Neural-network predictions for possibly hypothetical materials (not simulated directly):

junction between barium titanate and sodium tantalate, (001) orientation, at the in-plane lattice constant of SrTiO3 / an ML model of a dielectric-dependent hybrid + spin-orbit coupling (remark: this method failed a lab check) / valence band offset (BaTiO3 relative to NaTaO3): 0.69 eV
TaW7 (P4/mmm) / ML-DFT-r2SCAN / shear modulus G: 147 GPa
magnesium iron arsenide (Mg3Fe4As4) (Immm), As and Fe on each other's sites, charge: 0 / ML-DFT-r2SCAN / ΔE for site exchange of a nearby atom pair: 2.54 eV
YAgTe2 (P-421m), (101) surface / ML-DFT-r2SCAN / E_vac − E_VBM: 5.25 eV